{"compound": "(110) CsCl-type AgY surface", "method": "an ML model of the study of adsorption in HSE06+D4 (starting from r²SCAN's structures)", "ΔE_ads(OH) at the HSE06-D4 level [eV]": -2.43}